{"formula": "RuO2(110) on Zn3P2(001)", "xc": "ML-r²SCAN+rVV10", "remark": "this method failed a lab check", "work of separation [J/m²]": 1.47}
{"formula": "In0.3125Ga0.6875As/Ge on GaAs(001)", "xc": "ML-HSE06 + SOC", "remark": "this method failed a lab check", "electron barrier from the first layer into the second [eV]": 0.27}
{"formula": "PtOH glass (atomic ratio Pt:O:H = 66:17:17, 1.950 g/cc)", "xc": "ML-r²SCAN+rVV10", "remark": "a learned potential made the glass", "Young's modulus [GPa]": 86}
{"formula": "Al28.1Zr8Si1.9O62 glass", "xc": "ML-r²SCAN+rVV10", "remark": "a learned potential made the glass", "formation energy [eV/atom]": -3.31}
{"formula": "DySnF7", "sg": "P21, No. 4", "xc": "ML-DFT (r2SCAN)", "bulk modulus [GPa]": 49.7}
{"formula": "dimanganese nitride", "sg": "Fd-3m, No. 227", "case": "neutral N vacancy defect (Vac(N)), N-rich regime", "xc": "ML-DFT (r2SCAN)", "formation energy [eV]": 1.59}
{"formula": "amorphous Zr53Si37Sr10 oxide", "xc": "ML-r²SCAN+rVV10", "remark": "a learned potential made the glass", "Young's modulus [GPa]": 95}
{"formula": "Mn2Ag2Ru", "sg": "C2/m, No. 12", "xc": "ML-DFT (r2SCAN)", "plasma frequency [eV]": 3.23}
{"formula": "Mn7ZnCo18Ni7Ir7", "sg": "Pmmm, No. 47", "xc": "ML-DFT (r2SCAN)", "bulk modulus [GPa]": 204}
{"formula": "YIn11Mo12O48", "sg": "Cmmm", "xc": "ML-r²SCAN+U", "hole mass [m_e]": 5.6}
{"formula": "amorphous SnO2–In2O3–ZrO2–GeO2 (55 mol% SnO2, 25 mol% In2O3, 13.7 mol% ZrO2, 6.2 mol% GeO2)", "xc": "ML-r²SCAN+rVV10", "remark": "a learned potential made the glass", "density [g/cm³]": 6.47}
{"formula": "CuGaTi2O6", "sg": "C2/m", "xc": "ML-DFT (r2SCAN)", "formation energy [eV/atom]": -2.52}
{"formula": "(100) La2Mn4Si3RuW2 surface", "sg": "Amm2, No. 38", "xc": "ML-DFT (r2SCAN)", "surface energy [J/m2]": 1.65}
{"formula": "Rb2MnBr4", "sg": "I4/mmm, No. 139", "xc": "ML-hybrid DFT (HSE06)", "electronic permittivity": 2.89}
{"formula": "(102) MgGa2GeSb4 surface", "sg": "I-42m, No. 121", "xc": "ML-r²SCAN+rVV10", "ionization potential [eV]": 4.83}
{"formula": "InP/Zn0.875Mg0.125S0.375Te0.625 heterojunction, pseudomorphic on GaSb(110)", "xc": "ML-HSE06 + SOC", "remark": "this method failed a lab check", "hole barrier from the first layer into the second [eV]": 0.01}